Surrogate-model predictions

Compound, Symmetry, System, Method, Remark, Result
α-alumina, -, Ni_i–Cl_O pair, ML-HSE06, -, binding energy (positive if they attract) (Cl_O(-1) + Ni_i(0) → Cl_O–Ni_i(-1)) 1.21 eV
cubic BAs, F-43m, C on B's site next to Cd on B's site, ML-predicted HSE06, shallow levels aren't counted, transition level above valence band (+1/0) 0.1 eV
4H-silicon carbide, -, Mg_Si–F_C pair, ML-estimated HSE06, shallow levels aren't counted, transition level above valence band (+1/0) 1.83 eV
diamond cubic silicon, -, F_i–Cu_i pair, ML-predicted HSE06, shallow levels aren't counted, transition level above valence band (+2/0) 0.27 eV
wurtzite GaN, P63mc, F on N's site next to interstitial Be, ML-estimated HSE06, -, binding energy (positive if they attract) (F_N(0) + Be_i(+2) + 2 e⁻ → F_N–Be_i(0)) 1.22 eV
calcium fluoride, Fm-3m, N_i–Mn_i pair, ML-estimated HSE06, shallow levels aren't counted, transition level above valence band (+4/+3) 1.74 eV
β-gallium oxide, C2/m, Zn_Ga–Y_Ga pair, ML-HSE06, shallow levels aren't counted, transition level above valence band (+1/0) 0.67 eV
titanium dioxide, P4_2/mnm, "migration of the Sb_Ti–V_Ti pair, rutile, q=-3", surrogate HSE06, -, migration barrier 2 eV
α-quartz silica, -, V_O–Ba_Si pair, ML-HSE06, shallow levels aren't counted, transition level above valence band (-1/-2) 5.49 eV
IGZO, P2/m, "V_Zn–Nb_In pair, ordered alloy", ML-estimated HSE06, -, binding energy (positive if they attract) (Nb_In(+2) + v_Zn(-1) → Nb_In–v_Zn(+1)) 1.08 eV
monoclinic zirconia, P2_1/c, O_Zr–Al_Zr pair, ML-predicted HSE06, -, binding energy (positive if they attract) (Fermi level at mid-gap) 0.63 eV
2H-MoS2, P63/mmc, Li on Mo's site next to interstitial Li, ML-estimated HSE06, -, binding energy (positive if they attract) (Li_Mo(-2) + Li_i(+1) → Li_Mo–Li_i(-1)) 1.29 eV
tungsten disulfide, P6_3/mmc, "bromine interstitial migration, bulk 2H, q=+1", ML-estimated HSE06, -, migration barrier 0.73 eV
ordered Hf0.5Zr0.5O2, Pc, "Sb_Hf–P_Zr pair, ordered alloy", surrogate HSE06, -, binding energy (positive if they attract) (between neutral defects) 1.68 eV
tetragonal tin monoxide, -, Y_Sn–Br_O pair, estimated HSE06, -, binding energy (positive if they attract) (Fermi level at mid-gap) -0.25 eV
monoclinic HfO2, P21/c, Al on Hf's site next to As on O's site, ML-predicted HSE06, shallow levels aren't counted, transition level below conduction band (+6/+4) 4.73 eV
tetragonal rutile tin dioxide, -, Nb_Sn–Ge_Sn pair, ML-predicted HSE06, -, binding energy (positive if they attract) (Ge_Sn(0) + Nb_Sn(+1) → Ge_Sn–Nb_Sn(+1)) 0.08 eV
ZrSiO4, I41/amd, F on O's site next to Ni on Zr's site, ML-estimated HSE06, -, binding energy (positive if they attract) (F_O(+1) + Ni_Zr(-2) → F_O–Ni_Zr(-1)) 1.34 eV
diamond (carbon), -, Ni_i–C_i pair, ML-HSE06, -, binding energy (positive if they attract) (between neutral defects) 3.05 eV
diamond-cubic Ge, Fd-3m, Ga on Ge's site next to interstitial O, ML-estimated HSE06, -, binding energy (positive if they attract) (between neutral defects) 0.12 eV
bixbyite indium oxide, -, F_i–As_In pair, estimated HSE06, -, binding energy (positive if they attract) (Fermi level at the conduction band's bottom) 0.44 eV
wurtzite aluminum nitride, -, N_i–Fe_Al pair, ML-estimated HSE06, -, binding energy (positive if they attract) (Fe_Al(0) + N_i(+2) → Fe_Al–N_i(+2)) 0.62 eV
h-boron nitride, -, Li_i–Zr_B pair, estimated HSE06, -, binding energy (positive if they attract) (between neutral defects) 3.15 eV
zinc telluride, F-43m, "nitrogen interstitial migration, zinc-blende, q=+1", surrogate r2SCAN, -, migration barrier 0.81 eV